Machine-learning estimates, not calculations

## BAs [F-43m], Ca migration by the vacancy mechanism, zinc-blende, on B's site, paired with a vacancy of B, charge -4
estimated HSE06 results
energy barrier for diffusion (excluding formation): 3.88 eV

## wurtzite GaN [P63mc], Hf_Ga-I_N pair
ML-HSE06 results
binding energy evaluated at the conduction band's bottom: 0.21 eV

## Y3Al5O12, Zr interstitial in charge state +2, garnet
estimated r2SCAN results
rate-limiting migration barrier: 1.41 eV

## zinc-blende ZnTe, P_Te-Mn_i complex
surrogate HSE06 results
remark: shallow levels aren't counted
transition level above valence band (0/-1): 2 eV

## wurtzite AlN, arsenic substituting for nitrogen paired with substitutional tin on the aluminum sublattice
surrogate HSE06 results
remark: shallow levels aren't counted
(+3/+2) level measured from the valence band maximum: 0.14 eV

## β-Ga2O3, nearest-neighbour pair of the Br_O substitutional defect and the Ga vacancy
estimated HSE06 results
remark: shallow levels aren't counted
transition level above valence band (0/-1): 2.01 eV

## GaP [F-43m], As on P moving with a neighbouring V_P carrying total charge -3, zinc-blende
ML-estimated HSE06 results
long-range migration barrier: 2.98 eV

## β-Si3N4, Se on the N sublattice immediately neighbouring O at an interstitial site
surrogate HSE06 results
fixed-charge binding energy (q = -3): -0.18 eV

## alpha-quartz SiO2 [P3221], F_i-N_i complex
ML-HSE06 results
binding energy evaluated at the conduction band's bottom: -0.5 eV

## baddeleyite-type HfO₂, defect pair of vanadium in an interstitial position and a vacant O site
ML-predicted HSE06 hybrid DFT results
binding energy Eb for Va_O²⁺ + vanadiumᵢ²⁺ -> (Va_O–vanadiumᵢ)⁴⁺ (energy released on pairing): -0.53 eV

## In2O3 [Ia-3], diffusing N interstitials in charge state +1, bixbyite
ML-predicted HSE06 results
activation energy for migration: 1.97 eV

## zinc-blende ZnSe, F_Se-H_i pair
ML-HSE06 results
pair binding energy for a Fermi level at the valence band's top: 0.35 eV

## HfZrO4 [Pc], P-on-O substitution as a nearest neighbour of the La_Hf substitutional defect, an ordered alloy
estimated HSE06 results
neutral binding energy: 2.64 eV

## GaSb [F-43m], migration of interstitial Ta, zinc-blende, charge +2
ML-r2SCAN results
hopping barrier for long-range diffusion: 1.71 eV

## InGaZnO4, Co in interstitial configuration, q = +3, ordered crystalline
ML-r2SCAN results
migration barrier: 1.25 eV

## Sc2O3 [Ia-3], Sc-site Cd with an adjacent Sc vacancy, q = -4, bixbyite
surrogate HSE06 results
activation energy for migration: 2.39 eV

## zircon-type HfSiO4, nearest-neighbour pair of I occupying one O site and one Na atom in place of a host Si atom
ML-predicted HSE06 results
charge-conserving binding energy for I_O(+1) + Na_Si(-3) → I_O–Na_Si(-2): 2.51 eV

## c-BN, Fe on B's site next to Na on B's site
estimated HSE06 results
binding energy for Fe_B(0) + Na_B(0) → Fe_B–Na_B(0): 1.64 eV

## corundum (Al2O3), interstitial H next to interstitial Mn
estimated HSE06 results
pair binding energy at total charge +5: -1.23 eV

## 4H-SiC, nearest-neighbor pair of P replacing a Si atom and Au in place of one Si atom
surrogate HSE06 results
remark: shallow levels aren't counted
transition level below conduction band (0/-1): 1.62 eV

## LiTaO3 [R3c], gold migration by the interstitial mechanism, rhombohedral, charge -1
ML-r2SCAN results
diffusion barrier: 1.12 eV

## CuAu-I ordered InGaAs2 [P-4m2], In_As substitution beside Ca on the In site, an ordered alloy
estimated HSE06 results
fixed-charge binding energy for Ca_In(-1) + In_As(+1) + h⁺ → Ca_In–In_As(+1): 0.68 eV

## tetragonal SrTiO3 [I4/mcm], Nb_Sr-Cl_i pair
ML-HSE06 results
binding energy for Nb_Sr(+2) + Cl_i(-1) → Nb_Sr–Cl_i(+1): 0.54 eV

## rhombohedral LaAlO3, Ca_La-W_Al complex
surrogate HSE06 results
remark: shallow levels aren't counted
energy of the +1/0 transition above the valence band top: 3.62 eV

## monoclinic ZrO2 [P21/c], substitutional Ga on the Zr sublattice paired with interstitial Ni
ML-predicted HSE06 results
complex binding energy, Ga_Zr(-1) + Ni_i(-2) → Ga_Zr–Ni_i(-3): 0.66 eV

## zinc-blende GaAs [F-43m], nearest-neighbor pair of interstitial Li and F replacing an As atom
ML-HSE06 results
remark: shallow levels aren't counted
transition level above valence band (+3/+1): 0.29 eV

## wurtzite ZnO, interstitial He atom [+2]
estimated r2SCAN results
migration barrier: 1.1 eV

## zinc-blende AlAs, 1NN complex of the H_i defect with substitutional F on the As site
estimated HSE06 results
Fermi-level-dependent binding energy at the valence band's top: 0.18 eV

## argutite (GeO2), Li_Ge-Ni_i complex
ML-HSE06 results
charge-conserving binding energy for Li_Ge(-1) + Ni_i(+2) → Li_Ge–Ni_i(+1): 2.44 eV

## silicon, palladium substituting for silicon paired with interstitial beryllium
ML-predicted HSE06 results
remark: shallow levels aren't counted
+2/+1 level relative to the VBM: 0.16 eV

## tungstenite (WS2) [P63/mmc], Sb_W substitution beside B at a W site
ML-HSE06 results
association energy for B_W(-2) + Sb_W(-1) → B_W–Sb_W(-3): -0.66 eV

## La2O3 [P-3m1], I migration by the vacancy mechanism, hexagonal, on O's site, paired with a vacancy of O, charge -1
estimated HSE06 results
migration energy: 3.14 eV